compound & symmetry & theory & absorption cross section per particle volume (C$_{abs}$/V) for a small sphere immersed in water, 400 to 700 nm [μm²/μm³] \\
\hline
NdPd5Cu2 & Immm & ML-DFT (r2SCAN) & 15.5 \\